Estimates from a network trained on simulations for known or invented materials (not first-principles results):

Na2Sr2Ni3Bi2Rh3 (R3m) / ML-r2SCAN / K_0 60 GPa
LaCo (Cmcm), La and Co on each other's sites, charge: 0 / ML-r2SCAN / energy required to interchange two atoms on nearby lattice sites 3.00 eV
Ge2Sb2Se4S (P-3m1) / ML-r²SCAN+rVV10 / shear modulus of elasticity 23.8 GPa
a-Sn0.36As0.32Te0.32 / ML-r²SCAN+rVV10 (remark: a learned potential made the glass) / Young's modulus E 29.2 GPa